Surrogate-model predictions

rutile RuO2 (100)/cubic LaPt2 (110) junction / ML-r2SCAN+rVV10 / ideal work of separation: 3.62 J/m2
P6/mmm LaCu2(10-11) on Pnma PbBr2(001) / ML-r2SCAN+rVV10 (remark: this method failed a lab check: work of separation) / ideal work of separation: 1.12 J/m2